Estimates, from a fitted model

For each compound: ML-estimated highest phonon frequency [cm⁻¹]; ML-estimated average volume per atom [Å³]
Ca3SSePb5O10 is 867 18.14
AlVO4 (aluminium orthovanadate) is 1017 11.49
trigonal Eu(PCu)2 [#154] is 317 17.07
MoSe1.72S0.28 is 413 19.83
Co3MgTa2O9 is 800 10.74
cubic Mg0.0296Zn0.9564Sb0.259Te0.755 [#216] is 234 28.1
tetragonal LiFeC2 [#131] is 1312 10.08
Cs4SnTe3C3F6 is 1121 27.7